Estimates, from a fitted model

Columns: ML-estimated band-gap energy [eV]; ML-estimated bulk modulus B [GPa]
Cd₀.₇₈Zn₀.₂₂Se = 1.8 55
RbRhO₂ = 1.8 98
VBi(SO₄)₂ = 2.3 43.4
KInO₂ (R3̄m, No. 166) = 3.9 99
Cd₀.₅Mg₀.₅S₀.₃Se₀.₇ = 2.9 53
Sb₂S₀.₀₆Se₂.₉₄ = 1.2 29.9
Ba₀.₉Zn₀.₁Ga₂SiS₆ = 3.7 44.4
Rb₅SiP₃ = 1.6 19.7